# Estimates from a network trained on simulations

[ML-r2SCAN meta-GGA] monoclinic Sr2CdO3 in No. 15, for T = 300 K: median lifetime of heat-carrying phonons = 7.1 ps
[ML-r2SCAN meta-GGA] Zn3CoTaN4 in Pnma, at 300 K: median lifetime of heat-carrying phonons = 17.1 ps
[ML-r2SCAN meta-GGA] orthorhombic Cd2BeO3 in No. 44, for T = 300 K: median lifetime of heat-carrying phonons = 10.8 ps
[ML-r2SCAN meta-GGA] tetragonal Sr2MgMoO6 in No. 139, for T = 300 K: median lifetime of heat-carrying phonons = 1.24 ps
[ML-r²SCAN+U] rhombohedral Ba3MnO4 in No. 148, for T = 300 K: median lifetime of heat-carrying phonons = 8.6 ps
[ML-r²SCAN+U] hexagonal K2Mn3Sb2O8(CO3) in No. 176, for T = 300 K: median lifetime of heat-carrying phonons = 6.2 ps
[ML-r2SCAN meta-GGA] tetragonal AgGa3P2Se2 in No. 115, for T = 300 K: median lifetime of heat-carrying phonons = 5.4 ps
[ML-r²SCAN+U] rhombohedral Co2GaSbO6 in No. 146, for T = 300 K: median lifetime of heat-carrying phonons = 16.1 ps